Rough figures, taken from calculations and perturbed at random

approximate HSE06 predicts that C on O's site next to C on O's site in monoclinic HfO2 [P21/c] (remark: C_O–C_O(+6) may not be converged; a level of C_O–C_O may be missing) has a complex binding energy, C_O(+3) + C_O(+3) → C_O–C_O(+6) of 2.05 eV.